Approximate values: calculated results with some random noise added.

Question: For O on C's site next to O on C's site in 4H-SiC (P63mc), what is the metastable transition level below conduction band (+3/+2) in approximate HSE06? Answer: about 3.03 eV.
With the approximate r2SCAN functional, the segregation energy (from the interior of Ge) for interstitial Br at the Ge/Si(111) interface (sheet concentration of 1.95×10¹⁴ atoms/cm²) (remark: another sort of site lies lower) works out to 0.0 eV.
The hole barrier from the first layer into the second obtained with approximate dielectric-dependent hybrid+SOC for SrTiO3/LaAl0.5Sc0.5O3 on LaAl0.5Sc0.5O3(001) is 0.24 eV.
The unrelaxed work of separation for 1L α-In2Se3 (octahedral In down) supported on NiTe2, according to approximate r2SCAN+rVV10, is about 0.14 J/m².
Property: vacancy formation energy; system: migration of the Ru_Ag–v_Ag pair in Ag; approximate r2SCAN value: about 1.30 eV.
With exchange and correlation described by approximate r2SCAN, the lowest energy found relative to the nearest pair (charge +2, 4.28 Å apart) for F on O's site next to Nb on Hf's site in monoclinic HfO2 (P21/c) is about -0.2 eV.
We report the approximate r2SCAN (Ansatz, unrelaxed, k points: 2) segregation energy from the bulk for substitutional B on Si site 3 (4 Ti and 2 Si neighbors) in layer 1 of the a-Ti0.50Si0.50/Si interface (sample 14) as -0.3 eV.
The value we adopt for the approximate r2SCAN (VASP, relaxed, k points: 4) shift of the electron barrier of the As-on-Si substitution with 5 Ti and 2 Si neighbours in the film of the a-Ti0.50Si0.50-on-Si contact (site 11, sample 6) is 0.1 eV.
Note that the approximate r2SCAN+rVV10 unrelaxed work of separation for 1L SnS supported on CuZn (110) is about 0.7 J/m².
Checked the approximate r2SCAN+rVV10 with HSE06 band edges valence offset (film less substrate) for the Mg3NF3 (100)/FeAs2 (101) heterojunction and got about -1.98 eV.
The entry for Sc in place of Ga or In at the interface of In0.25Ga0.75N on GaN(0001) (2.85×10¹⁴ per cm²) (remark: a nearly equal site gives another shift) records the approximate HSE06 segregation energy (from the interior of GaN) as -0.15 eV.
Q: What is the approximate HSE06 top of the highest hop in which the guest moves for migration of the Ge_C–v_C pair in diamond-cubic C (-2 charge state)? A: 8.42 eV.
If approximate HSE06+SOC is used for the InAs1−xPx (x = 0.9375)–InxGa1−xAs (x = 0.75) heterointerface (substrate: In0.75Ga0.25As(001)), the resulting electron barrier from the first layer into the second is about -0.40 eV.
Density functional theory with approximate HSE06 puts the metastable transition level below conduction band (+1/0) for the vacancy–C complex (VO–CO) in monoclinic Ga2O3 at 1.4 eV.
In the case of the H–Y complex (H_i–Y_Hf) in ferroelectric orthorhombic HfO2, the binding energy (positive if they attract) (between neutral defects) from approximate HSE06 is 5.5 eV.
Modelling the NaMgF3 (001)/Si2N2O (110) heterojunction with approximate r2SCAN+rVV10 with HSE06 band edges, one finds that the valence offset (film less substrate) is -4.2 eV.
Applied to a PtS2/HfSSe van der Waals heterostructure, approximate r2SCAN+rVV10 with HSE06 band edges gives the electron barrier from the lower sheet into the upper as 0.65 eV.
